Estimated by a model fitted to DFT

formula & functional & remark & work of separation [J/m²] \\
\hline
Fm-3m Co2FeAl(111) on F-43m GaP(111)A & ML-predicted r2SCAN+rVV10 & this method failed a lab check: work of separation & 3.18 \\
ZrN (100) [Fm-3m] on a BaTe$_{3}$ (100) [P-42$_{1}$m] substrate & ML-predicted r2SCAN+rVV10 & this method failed a lab check: work of separation & 1.25 \\
Ni$_{3}$Si (100) [Pm-3m] on a TbTe (100) [Fm-3m] substrate & ML-predicted r2SCAN+rVV10 & - & 2.57 \\
Pca21 HfO2(100) on Fm-3m RbI(110) & ML-predicted r2SCAN+rVV10 & - & 0.43 \\
Zr$_{2}$Ni (101) [I4/mcm] on a NbSe$_{3}$ (001) [P2$_{1}$/m] substrate & ML-predicted r2SCAN+rVV10 & - & 2.91 \\
W$_{2}$B (101) [I4/mcm] on a TbMg (110) [Pm-3m] substrate & ML-predicted r2SCAN+rVV10 & - & 3.36 \\
YGa$_{2}$ (10-11) [P6/mmm] on a NaRhO$_{2}$ (0001) [R-3m] substrate & ML-predicted r2SCAN+rVV10 & this method failed a lab check: work of separation & 0.78 \\
Ag$_{3}$AsS$_{4}$ (010) [Pmn2$_{1}$] on a Ba$_{2}$ZnAs$_{2}$ (110) [Ibam] substrate & ML-predicted r2SCAN+rVV10 & - & 1.03 \\
TiSi (001) [Pnma] on a ScSi (010) [Cmcm] substrate & ML-predicted r2SCAN+rVV10 & - & 2.27 \\
Pm-3m TmAu(110) on P4/mmm NbRu(111) & ML-predicted r2SCAN+rVV10 & - & 3.44 \\
ZrPtGe (100) [Pnma] on a Ga$_{2}$AsP (100) [P-4m2] [zincblende (110)] substrate & ML-predicted r2SCAN+rVV10 & this method failed a lab check: work of separation & 2.61 \\
R-3m As(0001) on Fm-3m Li2O(111) & ML-predicted r2SCAN+rVV10 & this method failed a lab check: work of separation & 0.3 \\
N-ended ε-TaN-structured TaN (11−21) with a Ce (111) overlayer & ML-predicted r2SCAN+rVV10 & this method has passed no lab check, and failed one on pairs that react & 3.68 \\
Ni$_{3}$Sn$_{4}$ (100) [C2/m] on a LaRh (010) [Cmcm] substrate & ML-predicted r2SCAN+rVV10 & - & 2.22 \\
Pt (111) [Fm-3m] on a ZrGe$_{2}$ (010) [Cmcm] substrate & ML-predicted r2SCAN+rVV10 & - & 4.14 \\
TiC (110) with an Ag (111) overlayer & ML-predicted r2SCAN+rVV10 & this method has passed no lab check, and failed one on pairs that react & 2.46 \\